Estimates for ideal, clean interfaces

According to estimated r2SCAN+rVV10, a CaF2(111) (Fm-3m)/YI3(0001) (R-3) junction has a work of separation of 0.21 J/m².
At the estimated r2SCAN+rVV10 level, Fd-3m HfMo2(110) on Fm-3m Au(100) shows a work of separation of 4.19 J/m².
According to estimated r2SCAN+rVV10, Cr(110) deposited on MgF2(101) (remark: this method failed a lab check: a work of adhesion's change between two substrates) has a work of separation of 0.72 J/m².
At the estimated r2SCAN+rVV10 level, P21 HfZrO4(001) [ferroelectric hafnia (100)] on P-31m CdAs2O6(10-12) shows a work of separation of 1.55 J/m².
At the estimated r2SCAN+rVV10 level, a SrGa4(112) (I4/mmm)/TaNi3(010) (Pmmn) junction shows a work of separation of 3.58 J/m².
At the estimated r2SCAN+rVV10 level, Pt(001) deposited on Sn-terminated Zr2SnC(0001) (remark: this method has passed no lab check, and failed one on pairs that react) shows a work of separation of 4.18 J/m².
According to estimated r2SCAN+rVV10, an AlN(10-10) (P63mc)/RbBr(100) (Fm-3m) junction has a work of separation of 0.75 J/m².
According to estimated r2SCAN+rVV10, Al(111) deposited on Nb2O5(100) (remark: this method failed a lab check: a work of adhesion's change between two substrates) has a work of separation of 1.2 J/m².
At the estimated r2SCAN+rVV10 level, a NbPd3(101) (I4/mmm)/SrSn2As2(0001) (R-3m) junction shows a work of separation of 2.42 J/m².
According to estimated r2SCAN+rVV10, a Zr3AlN(001) (Cmcm)/Ca3SiO(110) (Pnma) junction (remark: this method failed a lab check: work of separation) has a work of separation of 1.59 J/m².
At the estimated r2SCAN+rVV10 level, an Y2C(0001) (R-3m)/Hf2Si(101) (I4/mcm) junction shows a work of separation of 2.39 J/m².
At the estimated r2SCAN+rVV10 level, a GaN(111)A (F-43m)/MoS2(0001) (P63/mmc) junction shows a work of separation of 0.66 J/m².
At the estimated r2SCAN+rVV10 level, a GeSb2Te4(0001) (R-3m)/SrSiO3(10-1) (C2/c) junction shows a work of separation of 0.29 J/m².
According to estimated r2SCAN+rVV10, a Ge2Sb2Te5(0001) (P-3m1)/BiI3(0001) (R-3) junction has a work of separation of 0.25 J/m².
At the estimated r2SCAN+rVV10 level, a Zr2Si(001) (I4/mcm)/NdTe(100) (Fm-3m) junction shows a work of separation of 2.02 J/m².
According to estimated r2SCAN+rVV10, a Ta5B6(010) (Cmmm)/Ni(100) (Fm-3m) junction has a work of separation of 5.75 J/m².
According to estimated r2SCAN+rVV10, a Tc(10-10) (P63/mmc)/Ti2O3(11-20) (R-3c) junction has a work of separation of 2.57 J/m².
According to estimated r2SCAN+rVV10, a V8N(100) (P42/mnm)/Nb2Se3(10-1) (P21/m) junction has a work of separation of 2.77 J/m².
At the estimated r2SCAN+rVV10 level, a C(0001) (P63/mmc)/CdS(110) (F-43m) junction (remark: this method failed a lab check: work of separation) shows a work of separation of 0.3 J/m².
At the estimated r2SCAN+rVV10 level, a RhTe(10-10) (P63/mmc)/BaSnO3(100) (Pm-3m) junction (remark: this method failed a lab check: work of separation) shows a work of separation of 0.45 J/m².
According to estimated r2SCAN+rVV10, a LiGa(111) (Fd-3m)/Bi4Se3(0001) (R-3m) junction has a work of separation of 0.96 J/m².
At the estimated r2SCAN+rVV10 level, a VNi3(112) (I4/mmm)/BaCu2Se2(001) (Pnma) junction (remark: this method failed a lab check: work of separation) shows a work of separation of 2.7 J/m².
According to estimated r2SCAN+rVV10, a Co2MnAl(100) (Fm-3m)/Cu2CdSnS4(001) (I-42m) junction (remark: this method failed a lab check: work of separation) has a work of separation of 2.16 J/m².
According to estimated r2SCAN+rVV10, a ZrC(100) (Fm-3m)/Be(0001) (P63/mmc) junction has a work of separation of 2.3 J/m².